ML-DFT (r2SCAN) predicts that ordered YGe₃.₅Sn₀.₅ in P4̄m2 has a reflectance (λ = 633 nm) of 67 %.

ML-DFT (r2SCAN) gives Cu₂NiSr in R3̄m a reflectance (λ = 633 nm) of 54 %.

ML-DFT (r2SCAN) predicts that Ag₃Mg₄Re₂₈Y₁₄Zn₇ in I4₁22 has a reflectance (λ = 633 nm) of 57 %.

ML-DFT (r2SCAN) predicts that AgMg₂Si₉ in P4/mmm has a reflectance (λ = 633 nm) of 55 %.

ML-DFT (r2SCAN) gives Pt4Cu5 in I4/mmm a reflectance (λ = 633 nm) of 68 %.

ML-DFT (r2SCAN) gives Fe₄Hf₂InZr₃ in P3m1 a reflectance (λ = 633 nm) of 54 %.

ML-r²SCAN+rVV10 predicts that Ca3RhTe2 in C2/c has a reflectance (λ = 633 nm) of 30 %.

ML-DFT (r2SCAN) predicts that Al₂GaV in P4/mmm has a reflectance (λ = 633 nm) of 52 %.

ML-DFT (r2SCAN) gives LaMgY₂ in Immm a reflectance (λ = 633 nm) of 58 %.

ML-DFT (r2SCAN) predicts that CHoTi₃ in Pm3̄m has a reflectance (λ = 633 nm) of 48 %.

ML-DFT (r2SCAN) gives Ba₂PPt₆Zn in R3̄m a reflectance (λ = 633 nm) of 49 %.

ML-r²SCAN+rVV10 predicts that CuSe₂Y₃ in Immm has a reflectance (λ = 633 nm) of 36 %.

ML-DFT (r2SCAN) gives Ca₂PtSb₂ in C2/m a reflectance (λ = 633 nm) of 41 %.

ML-DFT (r2SCAN) gives LaTlZn in P6₃/mmc a reflectance (λ = 633 nm) of 52 %.

ML-DFT (r2SCAN) predicts that Ni4GaGeC2 in P-6m2 has a reflectance (λ = 633 nm) of 51 %.

ML-DFT (r2SCAN) predicts that AlBiCu₄ in P3̄m1 has a reflectance (λ = 633 nm) of 71 %.

ML-DFT (r2SCAN) predicts that Ba3Sr3Ag4 in Amm2 has a reflectance (λ = 633 nm) of 64 %.

ML-r²SCAN+rVV10 gives Bi₂CaCu₂O₄Se₂ in I4/mmm a reflectance (λ = 633 nm) of 10 %.

ML-DFT (r2SCAN) gives Ni₄Pt₃Ti₉Y₈ in R3̄m a reflectance (λ = 633 nm) of 55 %.

ML-DFT (r2SCAN) gives IrPtTaV in Pmmm a reflectance (λ = 633 nm) of 56 %.

ML-DFT (r2SCAN) gives AuRhZnZr in P4mm a reflectance (λ = 633 nm) of 53 %.

ML-DFT (r2SCAN) predicts that NiP₄Ru₅ in P4/mmm has a reflectance (λ = 633 nm) of 48 %.

ML-DFT (r2SCAN) gives Co₆Ga₂Lu₁₂Pd₉ in Pm3̄n a reflectance (λ = 633 nm) of 55 %.

ML-DFT (r2SCAN) predicts that AgAl₂Au₂IY₃ in I4̄m2 has a reflectance (λ = 633 nm) of 51 %.

ML-DFT (r2SCAN) predicts that B₄Ca₂CoFe₂Os₂ in Fmmm has a reflectance (λ = 633 nm) of 48 %.

ML-DFT (r2SCAN) gives Hf3MgO in Pm-3m a reflectance (λ = 633 nm) of 50 %.

ML-DFT (r2SCAN) predicts that Pr6Zn5Bi in Cmmm has a reflectance (λ = 633 nm) of 56 %.

ML-r²SCAN+rVV10 gives ordered Ba₀.₅Ca₀.₅Al₃Ga₃Bi₄ in I4/mmm a reflectance (λ = 633 nm) of 65 %.

ML-DFT (r2SCAN) predicts that MoNi₄V in C2/m has a reflectance (λ = 633 nm) of 61 %.

ML-DFT (r2SCAN) predicts that Mg₂Ti₆Y in P6/mmm has a reflectance (λ = 633 nm) of 59 %.

ML-DFT (r2SCAN) gives Al₆Hf₂Mg₄Ni₃Zr₇ in Cmcm a reflectance (λ = 633 nm) of 58 %.

ML-DFT (r2SCAN) predicts that AuGe₃Mo₉Sc₉ in I4/mmm has a reflectance (λ = 633 nm) of 56 %.